Machine-learning estimates, not calculations

We ran estimated hybrid DFT (HSE06) on the Be_{i}–Ta_{B} center in h-BN and found that its binding energy (positive if they attract) (Ta_B(+1) + Be_i(+2) → Ta_B–Be_i(+3)) is -0.58 eV.

We ran estimated hybrid DFT (HSE06) on the N_{i}–Sn_{C} center in cubic diamond (C) and found that its binding energy (positive if they attract) (Sn_C(0) + N_i(+1) → Sn_C–N_i(+1)) is 1.13 eV.

We ran ML-estimated hybrid DFT (HSE06) on vanadium in an interstitial position adjacent to fluorine in an interstitial position in rock-salt MgO and found that its binding energy (positive if they attract) (F_i(-1) + vanadium_i(+2) → F_i–vanadium_i(+1)) is 1.27 eV.

We ran surrogate hybrid DFT (HSE06) on the Cu_{i}–Cd_{Ga} center in α-GaN and found that its binding energy (positive if they attract) (Fermi level at mid-gap) is 0.81 eV.

We ran ML-estimated hybrid DFT (HSE06) on the C_{Al}–Be_{Al} center in wurtzite AlN [P6_3mc, no. 186] and found that its binding energy (positive if they attract) (Be_Al(0) + C_Al(+1) → Be_Al–C_Al(+1)) is 0.85 eV.

We ran ML-hybrid DFT (HSE06) on the Mo_{Al}–Li_{Al} center in α-Al2O3 and found that its binding energy (positive if they attract) (between neutral defects) is 6.48 eV.

When the Cl_{i}–Cu_{In} center in bixbyite In2O3 [Ia-3, no. 206] is calculated with ML-estimated hybrid DFT (HSE06), the binding energy (positive if they attract) (Cu_In(+1) + Cl_i(+1) → Cu_In–Cl_i(+2)) is 0.36 eV.

When the N_{O}–Br_{O} center in ferroelectric orthorhombic HfO2 is calculated with estimated hybrid DFT (HSE06), the binding energy (positive if they attract) (Br_O(+1) + N_O(+1) → Br_O–N_O(+2)) is 0.5 eV.